Estimates, from a fitted model

For each compound: ML-estimated lowest direct gap [electronvolts]; ML-estimated bulk modulus [gigapascals]; ML-estimated atomic volume Ω [Å³]; ML-estimated band gap [eV]; ML-estimated thermal conductivity [W/m·K]
ClSTb: 3.68, 55, 24.2, 3.29, 1.5
Ho5AgO8: 4.30, 147, 13.95, 4.15, 2.1
Sc(GeP)3: 0.92, 62, 19.40, 0.78, 3.7
(CH3NH3)3Bi2Br9: 3.11, 13.4, 16.17, 2.18, 0.8
GaBSe3 [Cc]: 2.75, 41.6, 21.7, 2.47, 2.3
InSI: 2.96, 18.8, 31.8, 2.64, 1.3
BiTe0.9Se0.1I: 0.89, 20.7, 36.7, 0.48, 0.60
GaInLi2Se4: 2.96, 39.1, 24.4, 2.81, 3.4
Ir3Pb2O8: 0.70, 141, 13.53, 0.52, 4.4
Mo0.999Nb0.001Se2 [P63/mmc]: 1.48, 45.2, 20.1, 1.42, 31
BrO2: 3.71, 16.0, 16.92, 3.40, 3.2
Re0.005Mo0.995S2: 1.84, 54, 17.64, 1.83, 80
Cd0.98Zn0.02O: 2.19, 148, 12.93, 2.48, 6.1
LuNb2S2N3: 1.60, 133, 14.58, 1.37, 4.2
Lu0.4In0.6Fe2O4: 1.55, 160, 11.93, 1.04, 4.8
CaTmTlS3: 3.19, 48.4, 24.8, 2.53, 1.3